CaPd2F8 (space group C2/m) by ML-DFT (r2SCAN) => DOS effective mass md* of the conduction band 8.4 m0
Hf2Co2O7 (space group R-3) by ML-r²SCAN+U => DOS effective mass md* of the conduction band 4.1 m0
Sn4SiS6 (space group Cc) by ML-r²SCAN+rVV10 => DOS effective mass md* of the conduction band 2.61 m0
RbK2LiCl4 (space group Cmcm) by ML-r²SCAN+rVV10 => DOS effective mass md* of the conduction band 0.45 m0
CsCaNbO4 (space group P21/m) by ML-DFT (r2SCAN) => DOS effective mass md* of the conduction band 0.72 m0
C14H14BrNO5 (space group P21) by ML-r²SCAN+rVV10 => DOS effective mass md* of the conduction band 9.4 m0
manganese(III) sulfate (Mn2(SO4)3) (space group R-3) by ML-r²SCAN+U => DOS effective mass md* of the conduction band 14.0 m0
Cd4Hg2Te8Pd (space group P41) by ML-r²SCAN+rVV10 => DOS effective mass md* of the conduction band 0.84 m0